Machine-learning estimates for known or invented materials (not calculations):

Zn₀.₃₁₂₅Cd₀.₁₂₅Mg₀.₅₆₂₅S₀.₄₃₇₅Se₀.₅₆₂₅/AlSb₀.₅As₀.₅ heterojunction, coherently strained to (001)-oriented InP; ML-HSE06+SOC (remark: this method failed a lab check); conduction band offset (AlAs₀.₅Sb₀.₅ relative to Zn₀.₃₁₂₅Cd₀.₁₂₅Mg₀.₅₆₂₅S₀.₄₃₇₅Se₀.₅₆₂₅) 0.34 eV
single-layer SnS/CuZn(110); ML-r2SCAN+rVV10 with HSE06 band edges (remark: this method failed a lab check); n-type Schottky barrier height 0.97 eV
monoclinic Cs₂Na₃FeO₄ [P2₁/c]; ML-r2SCAN; estimated band-gap energy 2.42 eV
monoclinic RhTiTaO₆(112) surface [P2₁/c]; ML-r2SCAN; E_surf 1.45 J m⁻²
hexagonal KMgP(10-12) surface [P6₃/mmc], from the bulk band edges; ML-r2SCAN+rVV10; ionisation energy 3.50 eV
hexagonal manganese [P6/mmm], isolated Sr impurity; ML-r2SCAN; ΔH_sol (elemental solute reference) 2.76 eV
triclinic Be₄Bi₄Te₂MoO₁₇ [P-1]; ML-r2SCAN and HSE06; total (electronic + ionic) dielectric constant 22.8
cubic VFeCoZn [F-43m], single Co ↔ V site swap, charge: 0; ML-r2SCAN; energy required to interchange two atoms on nearby lattice sites 0.40 eV
monoclinic Gd₇YTa₈O₃₂ [C2]; ML-r2SCAN; modulus of elasticity in shear 70 GPa
TiN(001) on top of ZrSiO₄(100); ML-r2SCAN+rVV10 with HSE06 band edges; n-type Schottky barrier height 1.19 eV
GaMo5 [C2/m], (111) surface; ML-r2SCAN; E_vac − E_F 4.17 eV
Si(001)/RhGe interface; ML-r2SCAN with HSE06 band edges (remark: this method failed a lab check); n-type Schottky barrier height 0.61 eV
tetragonal AgInSiS₄ [I-4]; ML-r2SCAN+rVV10; total (electronic + ionic) dielectric constant 8.4
In0.5Al0.5P/In0.625Ga0.375As on InP(001); ML-HSE06+SOC (remark: this method failed a lab check); valence band offset (In₀.₅Al₀.₅P relative to In₀.₆₂₅Ga₀.₃₇₅As) -0.58 eV
orthorhombic ZnInGeAs₃ [C222₁], In vacancy (V_In); ML-HSE06 (remark: further charges may be stable); charge-state transition level (+1/0) referenced to the VBM 0.53 eV
monoclinic KHTeOF₄ [P2₁]; ML-r2SCAN+rVV10; bulk modulus B 22.3 GPa